{"formula": "PdIn on Si(110)", "xc": "ML-r2SCAN with HSE06 band edges", "remark": "this method failed a lab check", "electron barrier [eV]": 0.64}